Neural-network predictions for materials that may not exist

ML-r2SCAN on a learned potential's paths predicts that Ba vacancy hopping in Ba5Si8O21 [C2/c, monoclinic] (ion charge: 2, path: the easiest) has an activation barrier for hopping of 1.40 eV.

ML-r2SCAN+rVV10 gives CaZrO3 (001) (orthorhombic perovskite type) covered by Pd (001) (remark: this method failed a lab check) a work of separation of 1.42 J/m^2.

ML-r2SCAN+rVV10 predicts that SrSe2 [Pa-3] has a formation energy per atom of -1.48 eV atom⁻¹.

ML-r2SCAN+D3 gives amorphous As18Te12Si13S57 (remark: a learned potential made the glass) a formation energy E_f of -0.27 eV atom⁻¹.

ML-r2SCAN meta-GGA predicts that the (001) surface of TiPtO4 [I41/a] has an ionization energy of 6.82 eV.

ML-r2SCAN meta-GGA gives the LiZnAs (110) surface [P4/nmm, tetragonal] a surface energy of 0.50 J/m^2.

ML-r2SCAN+rVV10 with HSE06 band edges gives an YNiSb (100) [F-43m]/KCl (100) [Fm-3m] junction a valence band offset (YNiSb relative to KCl) of 5.64 eV.

ML-r2SCAN meta-GGA gives WRh2Ir [Amm2, orthorhombic] an estimated band gap of 0.00 eV.

ML-r2SCAN meta-GGA predicts that melt-quenched amorphous SiO2–Al2O3–B2O3 (51.9 mol% SiO2, 25.9 mol% Al2O3, 22.2 mol% B2O3) (remark: a learned potential made the glass) has a static k value of 4.79.

ML-r2SCAN+rVV10 gives Ta5B6 (010) [Cmmm] on Ti2O3 (0001) [R-3c] (remark: this method failed a lab check) a work of separation of 3.02 J/m^2.

ML-r2SCAN meta-GGA predicts that a-Al85Mg9Y6 (at.%) (remark: a learned potential made the glass; the modulus is about 15% above a fully relaxed glass's) has an E of 79 GPa.

an ML model of the study of adsorption in HSE06 (starting from r2SCAN's structures) predicts that the Zr3PtN (011) surface [Cmcm, orthorhombic] has a HSE06-calculated hydrogen adsorption energy ΔE_H of -1.24 eV.

ML-r2SCAN meta-GGA predicts that Zr4Co3Sc [R-3m, rhombohedral] has a shear modulus of 54 GPa.

ML-HSE06 hybrid DFT gives Mn2GeO4 [P2_12_12, orthorhombic] a high-frequency relative permittivity of 3.65.

ML-r2SCAN meta-GGA gives Sc3Ni2Ge2 [Pbcm, orthorhombic] a formation energy per atom of -0.78 eV atom⁻¹.

ML-r2SCAN+rVV10 gives C13H10SeO2P [C2, monoclinic] a mh of 7.4 mₑ.